Note: every value here is a machine-learned estimate of the named method's result; none was calculated or measured. Some random noise has been added.

For reference, the ML-r2SCAN+rVV10 work of separation (relaxed, with the impurity staying on whichever surface gives the lower energy) for Mo(110) on rutile-type SiO2(100) with 10.5 Cl atoms per square nanometre trapped beneath the film (remark: this method failed a lab check: a work of adhesion's change between two substrates) is 0.6 J/m².
Based on ML-r2SCAN, the relaxed adhesion energy (work per area to split the interface, minimized over which surface keeps the impurity) for In(101) on HfC(001) (rock salt structure) with 8.5 atoms/nm² of N where the two meet (remark: not checked against measurements) is estimated at 1.1 J/m².
Here the interfacial work of separation for an overlayer of Ni(111) on Ta-ended TaN(0001) (ε-TaN structure) with an amount of O equivalent to 0.69 ML at the buried interface (remark: this method has passed no lab check, and failed one on pairs that react) is given by ML-r2SCAN+rVV10 as 1.0 J/m².
The ML-r2SCAN result for the relaxed work of separation (cost per unit area of detaching the film, with the impurity on the more favourable face) of MoB2(10-14) (rhombohedral MoB2 structure) covered first with 2.9 atoms of N per square nanometre and then with Ir(111) (remark: not checked against measurements) is 2.91 J/m2.
The short answer is that the ML-r2SCAN relaxed work of separation (impurity left on the energetically preferred surface) for the Au(111)/pseudobrookite-type Ta3N5(011) interface after the addition of C impurities at 1.3e15 cm⁻² (remark: not checked against measurements) is 0.5 J/m².
The work of separation (relaxed separated slabs minus the joined interface, per unit area, with the impurity on its preferred side) obtained with ML-r2SCAN for the Ag(111)/Si-ended A15-type V3Si(111) stack with 13.2 O atoms per square nanometre between the layers (remark: not checked against measurements) is 0.5 J/m2.
Within ML-r2SCAN, the work of adhesion (energy per area to part the interface into relaxed surfaces, leaving the impurity where the energy is lower) for the Al3Sc(111)/rhombohedral trifluoride-type AlF3(01-12) boundary decorated with an amount of Si equivalent to 0.55 ML (remark: not checked against measurements) comes to about 0.43 J/m2.
